Approximate values from a learned model for known or invented materials.

When the ZrSiTe–ZrNCl monolayer interface is calculated with ML-r2SCAN+rVV10, the ideal work of separation (unrelaxed) is 0.22 J m⁻².

When the Sb(0001)–WSSe monolayer (Se side down) interface is calculated with ML-r2SCAN+rVV10, the ideal work of separation (unrelaxed) is 0.25 J m⁻².